K3ZnFeF8 (potassium zinc iron fluoride) (space group P-62m)
functional: ML-HSE06 hybrid DFT
predicted electronic band gap: 4.76 eV

Ba2TlSn4SF11 (space group P1)
functional: ML-HSE06 hybrid DFT
predicted electronic band gap: 3.45 eV